These calculated values have been blurred a little, so none is exact.

Using approximate r2SCAN, we find that the segregation free energy at grain boundaries (ΔF$_{seg}$) for the I impurity in Pd at T = 600 K is about -0.68 eV.
The (-3/-4) thermodynamic transition level above the valence band edge that approximate r2SCAN assigns to a Ge-for-Al substitution next to a F-for-O substitution (Ge$_{Al}$–F$_{O}$) in alpha-Al$_2$O$_3$ (R$\bar{3}$c) (remark: some electrons of F_O–Ge_Al(-3) may be the host's own; some electrons of F_O–Ge_Al(-4) may be the host's own) is 7.0 eV.
Property: (-2/-4) thermodynamic transition level below the conduction band edge; system: a Si-for-Al substitution next to a Mg-for-Al substitution (Si$_{Al}$–Mg$_{Al}$) in corundum (Al$_2$O$_3$) (remark: some electrons of Mg_Al–Si_Al(-4) may be the host's own); approximate HSE06 value: 0.3 eV.
The short answer is that the approximate r2SCAN (VASP, relaxed) segregation energy relative to the bulk for Al for Si in plane 1 (site 2, with 3 Ti and 4 Si as neighbours) at a contact of amorphous Ti0.62Si0.38 on Si, sample 2 is about -1.9 eV.
The approximate HSE06 value of the association energy for E$_F$ = E$_v$ + E$_g$/2 (> 0 is attractive) for a Zn-for-Al substitution next to a Ti-for-Al substitution (Zn$_{Al}$–Ti$_{Al}$) in α-Al$_2$O$_3$ is 0.5 eV.
The approximate HSE06 number for the metastable (+2/+1) thermodynamic transition level below the conduction band edge of a Mg-for-Ti substitution next to a Ga-for-Ti substitution (Mg$_{Ti}$–Ga$_{Ti}$) in rutile TiO$_2$ (remark: sensitive to the host's soft mode; the host may rearrange around Ga_Ti–Mg_Ti(+2)) is 3.13 eV.
Using approximate r2SCAN+rVV10, we find that the interface separation energy for a Sb$_2$Te$_2$Se(0001) [R$\bar{3}$m]/Gd$_2$O$_3$(110) [Ia$\bar{3}$] junction is about 0.27 J/m².
The conduction band offset ΔE$_c$ (positive if lower in InSe) that approximate r2SCAN+rVV10 with HSE06 band edges assigns to Sb2Te3 on InSe is -0.64 eV.
For a system consisting of N on O's site next to Y on Hf's site in HfO2 (Pca21), the approximate HSE06 association energy for N$_{O}$ (q = +2) + Y$_{Hf}$ (q = -1) -> (N$_{O}$–Y$_{Hf}$) (q = +1) (> 0 is attractive) is about 0.26 eV.
Checked the approximate HSE06 (+1/0) thermodynamic transition level below the conduction band edge for an Y-for-Hf substitution next to a Ta-for-Hf substitution (Y$_{Hf}$–Ta$_{Hf}$) in monoclinic HfZrO$_4$ (Pc, ordered alloy phase) and got about 5.0 eV.
As for the Sc-on-Al or Sc-on-Ga substitutional defect at the interface of Al$_{0.5}$Ga$_{0.5}$As on (001) GaAs (sheet concentration of 1.56×10¹⁴ atoms/cm²), the change in the band offsets of Al$_{0.5}$Ga$_{0.5}$As relative to GaAs with approximate r2SCAN comes out at about 0.0 eV.
The approximate r2SCAN result for the band offset shift (Ge − Si) of interstitial oxygen at the interface of germanium grown on (111)-oriented silicon (sheet concentration of 1.95×10¹⁴ atoms/cm²) is -0.04 eV.
For a system consisting of a C-for-O substitution (C$_{O}$) in orthorhombic HfO$_2$ (Pca2$_1$), the approximate HSE06 metastable (+1/0) thermodynamic transition level below the conduction band edge is about 2.5 eV.
In the approximate r2SCAN description of a C-site vacancy next to a P-for-Si substitution (V$_{C}$–P$_{Si}$) in beta-SiC, the (+2/+1) thermodynamic transition level above the valence band edge is about 1.21 eV.
In approximate HSE06 (VASP, unrelaxed), the segregation energy relative to the bulk associated with the Al dopant occupying Si site 1 in layer 5 of an amorphous Ti$_{0.33}$(Si,Ge)0.67 contact to Si$_{0.5}$Ge$_{0.5}$ (1 Ge and 3 Si nearest neighbors, sample 4) is about -0.70 eV.
Here the change in the band offsets of Al$_{0.25}$Ga$_{0.75}$N relative to GaN for Al$_{0.25}$Ga$_{0.75}$N on (0001) GaN with P substitution for N at the interface (sheet concentration of 2.85×10¹⁴ atoms/cm²) is given by approximate HSE06 as -0.21 eV.
The approximate r2SCAN value of the migration barrier along [0 0 1] for In interstitial migration in β-Si$_3$N$_4$ (P6$_3$/m, singly positive) is 0.0 eV.
This section concerns a-Zr$_{0.50}$Si$_{0.50}$/Si (contact sample 3, dopant: Ga_Si, plane 3, site 1, NN: 4 Si), whose segregation energy relative to the bulk in approximate HSE06+SOC is -0.6 eV.
